* amorphous ZnO-MgO (38 mol% MgO, balance ZnO): ML-r2SCAN+rVV10 (remark: a learned potential made the glass) elastic modulus 98 GPa
* amorphous Ti79K21 oxide: ML-r2SCAN+rVV10 (remark: a learned potential made the glass) elastic modulus 86 GPa
* amorphous Se60Sb36S4: ML-r2SCAN+rVV10 (remark: a learned potential made the glass) elastic modulus 20.0 GPa
* amorphous Hf0.91La0.09O1.17N0.52: ML-r2SCAN+rVV10 (remark: a learned potential made the glass) elastic modulus 151 GPa
* amorphous Mo84B16: ML-DFT-r2SCAN (remark: a learned potential made the glass; the modulus is about 15% above a fully relaxed glass's) elastic modulus 197 GPa
* amorphous As95Ca5 oxynitride with 16% N: ML-r2SCAN+rVV10 (remark: a learned potential made the glass) elastic modulus 50.5 GPa
* amorphous Hf34Sc34La32 oxide: ML-r2SCAN+rVV10 (remark: a learned potential made the glass) elastic modulus 115 GPa
* amorphous S58Te34Ge8: ML-r2SCAN+rVV10 (remark: a learned potential made the glass) elastic modulus 15.4 GPa